Surrogate-model predictions

When cubic HoRh(111) with a hexagonal Zr₅Al₃C(0001) overlayer is calculated with ML-estimated r2SCAN+rVV10, the interface separation energy is 3.95 J m⁻².
We ran ML-estimated r2SCAN+rVV10 on orthorhombic ScAlO₃(001) with a tetragonal SrGa₄(101) overlayer (remark: this method failed a lab check: work of separation) and found that its interface separation energy is 0.88 J m⁻².